Estimated by a model fitted to DFT

Calculations on cubic Rb2TeCl6(110) on top of tetragonal Ba2ZrS4(001) with ML-estimated r2SCAN+rVV10 yield a work of separation of 0.23 J/m².

Calculations on Im-3m Nb(110) on Fd-3m Co3O4(110) with ML-estimated r2SCAN+rVV10 (remark: this method failed a lab check: work of separation) yield a work of separation of 4.95 J/m².

Calculations on cubic PtIn2(111) on top of cubic LaRu2(100) with ML-estimated r2SCAN+rVV10 yield a work of separation of 2.35 J/m².

Calculations on cubic Ir(100) on top of SiO2(001) (P41212) with ML-estimated r2SCAN+rVV10 (remark: this method failed a lab check: work of separation) yield a work of separation of 2.01 J/m².

With ML-estimated r2SCAN+rVV10, we obtain for cubic NiSi2(111) on top of hexagonal MoSe2(0001) (remark: this method failed a lab check: work of separation) a work of separation of 0.38 J/m².

With ML-estimated r2SCAN+rVV10, we obtain for rhombohedral B13C2(0001) on top of rhombohedral Bi3Se4(0001) a work of separation of 1.98 J/m².

Calculations on orthorhombic NiGe(101) on top of rhombohedral NaYS2(0001) with ML-estimated r2SCAN+rVV10 (remark: this method failed a lab check: work of separation) yield a work of separation of 0.55 J/m².

With ML-estimated r2SCAN+rVV10, we obtain for cubic InTe(100) on top of orthorhombic Cr3C2(101) a work of separation of 1.89 J/m².